- amorphous arsenic-tellurium-selenium-sulfur (10 at.% As, 8 at.% Te, 70 at.% Se and 12 at.% S): ML-r²SCAN+rVV10 (remark: a learned potential made the glass) formation energy 0.07 eV/atom
- a-Ti₂₇.₂Al₄.₆Ca₃.₅O₆₄.₇: ML-r²SCAN+rVV10 (remark: a learned potential made the glass) formation energy -3.32 eV/atom
- amorphous Zr-doped B2O3 (6 cation % Zr): ML-r²SCAN+rVV10 (remark: a learned potential made the glass) formation energy -2.64 eV/atom
- amorphous gallium-tellurium-selenium (23 at.% Ga, 32 at.% Te and 45 at.% Se): ML-r²SCAN+rVV10 (remark: a learned potential made the glass) formation energy -0.29 eV/atom
- amorphous Hf56La19C25 at 2.272 g/cm³: ML-r²SCAN+rVV10 (remark: a learned potential made the glass) formation energy -0.12 eV/atom
- amorphous Y44B29Zn27 oxynitride with 50% N: ML-r²SCAN+rVV10 (remark: a learned potential made the glass) formation energy -2.09 eV/atom
- amorphous arsenic-antimony-tellurium (38 at.% As, 19 at.% Sb and 43 at.% Te): ML-r²SCAN+rVV10 (remark: a learned potential made the glass) formation energy 0.08 eV/atom
- amorphous potassium-silicon-tellurium (9 at.% K, 25 at.% Si and 66 at.% Te): ML-r²SCAN+rVV10 (remark: a learned potential made the glass) formation energy -0.09 eV/atom
- amorphous germanium-arsenic-selenium (22 at.% Ge, 46 at.% As and 32 at.% Se): ML-r²SCAN+rVV10 (remark: a learned potential made the glass) formation energy -0.02 eV/atom
- a-Zr₁₇.₉Al₁₀.₅Hf₆.₇O₆₄.₉: ML-r²SCAN+rVV10 (remark: a learned potential made the glass) formation energy -3.56 eV/atom
- amorphous germanium-antimony-selenium (16 at.% Ge, 32 at.% Sb and 52 at.% Se): ML-r²SCAN+rVV10 (remark: a learned potential made the glass) formation energy -0.13 eV/atom
- amorphous Fe65Co19B11Si5: ML-DFT-r2SCAN (remark: a learned potential made the glass) formation energy 0.01 eV/atom
- a-In₂₁.₂Zn₁₃.₆Ga₅.₉Sn₁.₇O₅₇.₆: ML-r²SCAN+rVV10 (remark: a learned potential made the glass) formation energy -1.75 eV/atom
- a-BC:H (5 at.% B, 82 at.% C and 13 at.% H, 1.926 g/cm3): ML-r²SCAN+rVV10 (remark: a learned potential made the glass) formation energy 0.43 eV/atom
- amorphous Ta81Si14Al5 oxide: ML-r²SCAN+rVV10 (remark: a learned potential made the glass) formation energy -3.02 eV/atom
- amorphous antimony-selenium-sulfur (49 at.% Sb, 48 at.% Se and 3 at.% S): ML-r²SCAN+rVV10 (remark: a learned potential made the glass) formation energy -0.13 eV/atom
- a-Hf₁₅.₈Al₁₀.₉Ti₈.₄O₆₄.₉: ML-r²SCAN+rVV10 (remark: a learned potential made the glass) formation energy -3.49 eV/atom
- a-In₂₉.₉Al₅.₉Sn₃.₅O₆₀.₇: ML-r²SCAN+rVV10 (remark: a learned potential made the glass) formation energy -1.98 eV/atom
- a-Ga₁₈Y₁₆.₄Al₅.₆O₆₀: ML-r²SCAN+rVV10 (remark: a learned potential made the glass) formation energy -2.96 eV/atom
- amorphous germanium-antimony-tellurium (36 at.% Ge, 32 at.% Sb and 32 at.% Te): ML-r²SCAN+rVV10 (remark: a learned potential made the glass) formation energy 0.10 eV/atom
- a-Hf₂₇Ti₃.₇Zr₂.₇O₆₆.₇: ML-r²SCAN+rVV10 (remark: a learned potential made the glass) formation energy -3.68 eV/atom
- a-Te₂₈.₈Nb₃.₉O₆₇.₃: ML-r²SCAN+rVV10 (remark: a learned potential made the glass) formation energy -1.32 eV/atom
- amorphous Si90W10 oxide: ML-r²SCAN+rVV10 (remark: a learned potential made the glass) formation energy -2.87 eV/atom
- amorphous Al21Te40Sb39: ML-r²SCAN+rVV10 (remark: a learned potential made the glass) formation energy -0.16 eV/atom